A fitted model's guesses

When amorphous Si70Zr20Al10 oxide is calculated with ML-r²SCAN+rVV10 (remark: a learned potential made the glass), the volumetric mass density is 2.8 g/cm^3.
When amorphous AlLaYBON (24.5 at.% Al, 11.1 at.% La, 5.8 at.% Y, 3.1 at.% B, 32.7 at.% O and 22.7 at.% N) is calculated with ML-r²SCAN+rVV10 (remark: a learned potential made the glass), the volumetric mass density is 4.4 g/cm^3.
We ran ML-r²SCAN+rVV10 on amorphous Pb50La33Al17 oxide (remark: a learned potential made the glass) and found that its volumetric mass density is 6.9 g/cm^3.
We ran ML-r²SCAN+rVV10 on amorphous AlBaON (34.5 at.% Al, 13.4 at.% Ba, 26.1 at.% O and 26.1 at.% N) (remark: a learned potential made the glass) and found that its volumetric mass density is 4.0 g/cm^3.
We ran ML-r²SCAN+rVV10 on amorphous Lu21Ti75S4 (remark: a learned potential made the glass) and found that its volumetric mass density is 6.4 g/cm^3.
When amorphous Sr64Mo16Te13P7 oxide is calculated with ML-r²SCAN+rVV10 (remark: a learned potential made the glass), the volumetric mass density is 4.8 g/cm^3.
We ran ML-r²SCAN+rVV10 on amorphous Cr79Al21 oxide (remark: a learned potential made the glass) and found that its volumetric mass density is 3.8 g/cm^3.
We ran ML-r²SCAN+rVV10 on amorphous aluminum gallium hafnium oxide (Ga/(Al+Ga+Hf) = 0.31, Hf/(Al+Ga+Hf) = 0.1) (remark: a learned potential made the glass) and found that its volumetric mass density is 4.6 g/cm^3.
We ran ML-r²SCAN+rVV10 on amorphous lanthanum tin aluminum oxide (Sn/(La+Sn+Al) = 0.32, Al/(La+Sn+Al) = 0.29) (remark: a learned potential made the glass) and found that its volumetric mass density is 5.6 g/cm^3.
When amorphous Zr48Hf35Si13Ti4 oxide is calculated with ML-r²SCAN+rVV10 (remark: a learned potential made the glass), the volumetric mass density is 6.4 g/cm^3.
We ran ML-r²SCAN+rVV10 on amorphous SiZrAlBON (17.2 at.% Si, 8.9 at.% Zr, 7.1 at.% Al, 4.1 at.% B, 50.2 at.% O and 12.5 at.% N) (remark: a learned potential made the glass) and found that its volumetric mass density is 3.3 g/cm^3.
We ran ML-r²SCAN+rVV10 on amorphous Al49Ti43Ba8 oxide (remark: a learned potential made the glass) and found that its volumetric mass density is 3.7 g/cm^3.
We ran ML-r²SCAN+rVV10 on amorphous SiAlON (29.2 at.% Si, 6.4 at.% Al, 57.3 at.% O and 7.1 at.% N) (remark: a learned potential made the glass) and found that its volumetric mass density is 2.4 g/cm^3.
When amorphous aluminum silicon boron phosphorus oxide (Si/(Al+Si+B+P) = 0.27, B/(Al+Si+B+P) = 0.27, P/(Al+Si+B+P) = 0.05) is calculated with ML-r²SCAN+rVV10 (remark: a learned potential made the glass), the volumetric mass density is 2.4 g/cm^3.
When amorphous Fe51B43Zr6 is calculated with ML-r²SCAN (remark: a learned potential made the glass), the volumetric mass density is 6.7 g/cm^3.
We ran ML-r²SCAN+rVV10 on amorphous boron aluminum niobium hafnium oxide (Al/(B+Al+Nb+Hf) = 0.31, Nb/(B+Al+Nb+Hf) = 0.23, Hf/(B+Al+Nb+Hf) = 0.05) (remark: a learned potential made the glass) and found that its volumetric mass density is 3.5 g/cm^3.
We ran ML-r²SCAN+rVV10 on amorphous Te-S-B (43 at.% S and 8 at.% B, balance Te) (remark: a learned potential made the glass) and found that its volumetric mass density is 4.2 g/cm^3.
We ran ML-r²SCAN+rVV10 on amorphous silicon titanium tantalum germanium oxide (Ta/(Si+Ti+Ta+Ge) = 0.3, Ti/(Si+Ti+Ta+Ge) = 0.29, Ge/(Si+Ti+Ta+Ge) = 0.07) (remark: a learned potential made the glass) and found that its volumetric mass density is 4.5 g/cm^3.
We ran ML-r²SCAN+rVV10 on amorphous Se-Zr-Sb (15 at.% Zr and 9 at.% Sb, balance Se) (remark: a learned potential made the glass) and found that its volumetric mass density is 4.8 g/cm^3.
We ran ML-r²SCAN+rVV10 on amorphous silicon lanthanum boron oxide (La/(Si+La+B) = 0.27, B/(Si+La+B) = 0.2) (remark: a learned potential made the glass) and found that its volumetric mass density is 3.6 g/cm^3.
We ran ML-r²SCAN+rVV10 on amorphous Si74B19Al7 oxide (remark: a learned potential made the glass) and found that its volumetric mass density is 2.2 g/cm^3.
When amorphous hafnium lanthanum strontium oxide (La/(Hf+La+Sr) = 0.2, Sr/(Hf+La+Sr) = 0.19) is calculated with ML-r²SCAN+rVV10 (remark: a learned potential made the glass), the volumetric mass density is 7.7 g/cm^3.
We ran ML-r²SCAN+rVV10 on amorphous Se-Si-Nb (34 at.% Si and 26 at.% Nb, balance Se) (remark: a learned potential made the glass) and found that its volumetric mass density is 4.6 g/cm^3.
We ran ML-r²SCAN+rVV10 on amorphous tantalum niobium lanthanum oxide (Nb/(Ta+Nb+La) = 0.28, La/(Ta+Nb+La) = 0.15) (remark: a learned potential made the glass) and found that its volumetric mass density is 6.5 g/cm^3.